A fitted model's guesses for known or invented materials (not first-principles results).

Within ML-HSE06 with spin-orbit coupling where it matters, averaged at 300 K, over all directions, Sr2Mg3O5 (C2/c) (carriers: both) is found to have a direction-averaged hole mass from HSE06 of 1.94 m₀. B4 O26 Pr1 Sb3 Si8 (P-42m) was studied in ML-r²SCAN, where its hole effective mass m_p* equals 6.9 m₀. Be2 F8 K2 Sr1 (R-3m) was studied in ML-r²SCAN, where its hole effective mass m_p* equals 11.9 m₀. Within ML-r²SCAN, Rb3AmAs2O8 (P-3m1) is found to have a hole effective mass m_p* of 17.2 m₀. ordered Rb0.75Li0.25Br (Pmmn) was studied in ML-r2SCAN+rVV10, averaged at 300 K, where its direction-averaged hole mass equals 3.5 m₀. Within ML-r2SCAN+rVV10, C18H20N2O14S2 (P-1) is found to have a hole effective mass m_p* of 9.3 m₀. F3 H3 S1 Sr1 (Cm) was studied in ML-r2SCAN+rVV10, where its hole effective mass m_p* equals 3.14 m₀. Cl5 Cs1 La1 Li1 (C2/c) was studied in ML-r2SCAN+rVV10, where its hole effective mass m_p* equals 7.4 m₀. Cr1 F12 Pd2 Sr2 (P-1) was studied in ML-r2SCAN+U, where its hole effective mass m_p* equals 15.1 m₀. Within ML-r²SCAN, SrCaAlTaO6 (F-43m) is found to have a hole effective mass m_p* of 1.75 m₀. Within ML-r2SCAN+U, Hf1 Mn1 O6 Sr2 (Fm-3m) is found to have a hole effective mass m_p* of 2.07 m₀. Within ML-r2SCAN+rVV10, Ge4 Hf1 K3 Se6 Te1 (P-1) is found to have a hole effective mass m_p* of 1.23 m₀. Within ML-r²SCAN, K2Na5Li5Br6F6 (P21/m) is found to have a hole effective mass m_p* of 2.79 m₀. Within ML-r2SCAN+rVV10, Eu2 Ge10 H8 N4 O14 S1 (C2/c) is found to have a hole effective mass m_p* of 19.1 m₀. Within ML-r2SCAN+U+rVV10, In3O8 (P-1) is found to have a hole effective mass m_p* of 5.5 m₀. ordered In0.25Al0.75Sb (P-43m) was studied in ML-r2SCAN+rVV10, where its hole effective mass m_p* equals 0.39 m₀.